a-ZrO2/largely disordered TlZn interface, interfacial oxygen 4.5 nm⁻² | ML-r²SCAN (remark: a learned potential made the glass) | unrelaxed W_sep: 2.67 J m⁻²
B24As3P (space group R3m, #160) | ML-HSE | electronic dielectric constant: 7.34